Estimates, from a fitted model

Each compound, then its ML-estimated volume per atom [Å³/atom]
MnTe2O4, 16.01
Cd7Si2As4H2O22 (P21/c), 12.53
Cd0.2Fe0.8Cr2O4, 10.65
Mg3P2H6O11, 9.25
Sr9Gd3In3HgS19, 24.4
La3InNiPb2S9, 23.5
Li3VF7, 10.72
Rh2O9Br6, 18.09
K3WN3, 20.1
CdC4Cl2O5Te3, 22.5
RbAgC2O1.4N0.6, 18.98
Cu5Ge5H4Br13N, 24.3
RbCu2HRu2O7, 12.51
BTe18O2Br15, 32.7
Eu6Mn2Ru6O25, 11.92
Ba3Te3.88S0.12O11, 18.29
Sr3SnTe, 37.4
NaNbZnO4 (No. 95), 12.24
Sr2NdVO6, 15.01
H7AuTe6NCl3O, 19.39
K2Rb3Ca3AgP4, 31.1
FeSi0.97Ge0.03P3O11, 12.16
LaAl3(BiO3)4, 13.17
Sr2ScO3FeAs, 16.00
NiMgVO4F, 11.20
Al4ZnAs4Se, 22.7
Bi2Br13Co2Cs, 32.7
YB7W3 (No. 62), 9.99
Ag8CeSi6O18, 13.22
K0.15Cs0.85S2AuO8, 15.48
SrHFe3Ge2O9, 11.77
Yb2Au4As3, 20.0